{"formula": "interface of β-Al₁.₂₅In₀.₂₅Ga₀.₅O₃ with β-(Al₀.₁₂₅Ga₀.₈₇₅)₂O₃ grown on β-Al₁.₅In₀.₂₅Ga₀.₂₅O₃(−201)", "xc": "an ML model of a dielectric-dependent hybrid+SOC", "remark": "this method failed a lab check", "band offset CBM(β-Al₀.₂₅Ga₁.₇₅O₃) − CBM(β-Al₁.₂₅In₀.₂₅Ga₀.₅O₃) [eV]": -0.58}
{"formula": "amorphous Al₀.₇₄B₀.₁₆Li₀.₁O₀.₄₃₁N₀.₆₄₆", "xc": "ML-r²SCAN+rVV10", "remark": "a learned potential made the glass", "energy of formation from the elements [eV/atom]": -1.94}